Estimated by a model fitted to DFT

Q: What does ML-estimated r2SCAN+rVV10 give for I4/mmm WSi2(101) grown on Pm-3m PdCu3(110)?
A: The ideal work of separation is 3.4 J/m^2.

Q: What does ML-estimated r2SCAN+rVV10 give for Pnma Ni2Si(101) on Pnma TlAgTe(001) (remark: this method failed a lab check: work of separation)?
A: The ideal work of separation is 1.7 J/m^2.

Task: estimate the ML-estimated r2SCAN+rVV10 result for Fm-3m Au(111) grown on Fm-3m Na2O(110) (remark: this method failed a lab check: work of separation).
Answer: ideal work of separation 1 J/m^2

Task: estimate the ML-estimated r2SCAN+rVV10 result for Pbca ZnSb(100) grown on P6_3mc MgTe(11-20).
Answer: ideal work of separation 0.4 J/m^2

Q: What does ML-estimated r2SCAN+rVV10 give for Fm-3m RbF(100) on Fm-3m LaN(100)?
A: The ideal work of separation is 0.3 J/m^2.

Task: estimate the ML-estimated r2SCAN+rVV10 result for Fm-3m NaI(110) on P21/m ZrSe3(001).
Answer: ideal work of separation 0.2 J/m^2

Task: estimate the ML-estimated r2SCAN+rVV10 result for P63/mmc Ho(10-10) on R-3 ScCl3(0001) (remark: this method failed a lab check: work of separation).
Answer: ideal work of separation 0.6 J/m^2

Task: estimate the ML-estimated r2SCAN+rVV10 result for I-42d ZnSnSb2(100) on F-43m InSb(100).
Answer: ideal work of separation 1.1 J/m^2

Task: estimate the ML-estimated r2SCAN+rVV10 result for P2_1/c Co2Al9(001) grown on Fm-3m Cu(110).
Answer: ideal work of separation 3.2 J/m^2

Q: What does ML-estimated r2SCAN+rVV10 give for the Rh(001)/PbWO4(001) interface (remark: this method failed a lab check: a work of adhesion's change between two substrates)?
A: The ideal work of separation is 1.2 J/m^2.

Q: What does ML-estimated r2SCAN+rVV10 give for R-3m PtCoO2(0001) grown on I4/mcm Mo5Si3(101)?
A: The ideal work of separation is 6.1 J/m^2.

Q: What does ML-estimated r2SCAN+rVV10 give for P4/nmm Ba2OTe(001) grown on P2_1/c HfO2(10-1)?
A: The ideal work of separation is 0.8 J/m^2.